Calculated results with some random noise added

Within approximate HSE06, the nearest-neighbour configuration of a vacancy left by a missing O atom and a single N atom replacing O in monoclinic HfO2 is found to have a distance of the -1/-2 level below the conduction band of 0.34 eV.